Y₂Au₃V (space group Fmmm) was studied in ML-DFT-r2SCAN, where its Q_LSP (−ε′/ε″) at 633 nm equals 0.30.
Within ML-DFT-r2SCAN, CaMg₂Zn₂Ga₆Pt₃ (space group P3̄1m) is found to have an imaginary part of the interband dielectric function at 5 eV of 5.93.
C₅H₈BF₃O₂ (space group P2₁/m) was studied in ML-r2SCAN + SOC, where its spin-splitting energy ΔE (VB) equals 0.00 meV.
Within ML-DFT-r2SCAN, Ca2SiS4 (space group Pnma) is found to have an absolute infrared intensity of the most intense band of 581 km/mol.
V₈PN₂ (space group C2/m) was studied in ML-DFT-r2SCAN, where its imaginary part of the interband dielectric function at 0.75 eV equals 59.
Within ML-DFT-r2SCAN, AlIrO₃ (space group R3m) is found to have a density of 8.96 g/cc.
C14H12MnBr2O4S (space group P-1) was studied in ML-r2SCAN+rVV10 shifted to the HSE06 gap, where its α_dir(589 nm) equals 0.0 per μm.
Within ML-DFT-r2SCAN, Cu₅Ba₄Te₃O₁₈ (space group C2/c) is found to have an elastic constant C44 of 44.0 GPa.
Within ML-r2SCAN+U+rVV10, Ir(CH₃)₂Cl₂ (space group C2/m) is found to have a gap to the next-higher conduction band in the same spin channel of 0.63 eV.
Within ML-DFT-r2SCAN, SrPd₆Ir₆ (space group Immm) is found to have a hyperbolic spectral bandwidth Δ(ħω) of 0.000 eV.
Within ML-r2SCAN+rVV10, La₈Bi₄SbTe₃ (space group P6̄m2) is found to have an inverse volume compressibility of 55 GPa.
Ir₄Zn (space group I4/m) was studied in ML-DFT-r2SCAN, where its reflectivity (450 nm) equals 69.3 %.